Estimates, from a fitted model

# ML-estimated thermal conductivity κ [W/(m K)]; ML-estimated characteristic Debye temperature [K]
Mn2Cs7Br11 = 0.56, 125
SnPbS1.3Se0.7 = 0.44, 194
KGaMo2O8 = 2.7, 304
ErSbIr = 8, 235
EuCuS0.9Se0.1O = 2.1, 281
F-43m Cr4GaAgO8 = 4.9, 502
Rb3GaSe3Br6F18 = 0.66, 157
Cd0.1Mg0.9Te = 2.9, 191
Fe12Sc2P7 = 4.2, 501
Fm-3m Mg2Ge0.7Si0.3 = 3.8, 498
TlH = 20, 107
F-43m NiTmSi = 15, 334
P4/nmm NiDyP2 = 15, 399
Hf3Pt3K4 = 16, 152
CdO0.07Te0.93 = 2.0, 157
MgSnPbO3 = 2.0, 259